Machine-learning estimates, not calculations

hafnon, HfSiO4, B interstitial [+1] by ML-estimated r2SCAN -> long-range migration barrier 1.33 eV
wurtzite GaN, substitutional Mo on the Ga sublattice diffusing with a Ga vacancy [-3] by estimated HSE06 -> hopping barrier for long-range diffusion 2.61 eV
MoS2 (P63/mmc), interstitial Re diffusion, bulk 2H, charge 0 by ML-estimated r2SCAN -> migration barrier 1.43 eV
garnet Y3Al5O12, interstitially diffusing W with charge +2 by estimated HSE06 -> migration energy 1.4 eV
Si, -1 state of Cr_int, diamond-cubic by ML-r2SCAN -> migration barrier 0.77 eV
SiC (P63mc), Ta_Si with a neighbouring V_Si in the -2 charge state, 4H by ML-r2SCAN -> rate-limiting migration barrier 3.35 eV
AlAs, Si atom at an interstitial site with charge 0, zinc-blende by ML-estimated r2SCAN -> migration energy 0.98 eV
SiGe (F-43m), interstitial nickel diffusion, ordered zinc-blende, charge 0 by surrogate r2SCAN -> energy barrier for diffusion (excluding formation) 0.57 eV
zinc-blende ZnSe, Ta_i [+3] by surrogate HSE06 -> migration barrier 1.43 eV
Rh (Fm-3m), Ca migration by the vacancy mechanism, fcc, on Rh's site, paired with a vacancy of Rh by surrogate r2SCAN -> diffusion barrier 1.98 eV
Ge, diffusing Br interstitials in the +3 charge state, diamond-cubic by surrogate HSE06 -> diffusion barrier 1.75 eV
zinc-blende GaP, As(P) diffusing via V(P) carrying total charge -1 by estimated r2SCAN -> migration energy 2.76 eV
AlN (P63mc), Ga hopping via vacancies, wurtzite, on N's site, paired with a vacancy of N, charge +3 by ML-predicted r2SCAN -> long-range migration barrier 3.53 eV
GeO2, Sb_int in the +5 charge state, rutile by ML-predicted r2SCAN -> migration barrier 2.12 eV
HfO2 (P21/c), Re_Hf–V_Hf pair in charge state -1, monoclinic by ML-estimated r2SCAN -> migration barrier 3.44 eV
MgO, Cl_O + V_O complex with charge +1, rock-salt by ML-estimated r2SCAN -> kinetic barrier to long-range diffusion 4.63 eV